Properties predicted by machine learning for known or invented materials (not calculations):

ML-r2SCAN+rVV10 run on CdZnIn4Sn2Sb8 (Pmmm), (201) surface finished: specific surface energy = 0.6 J m⁻²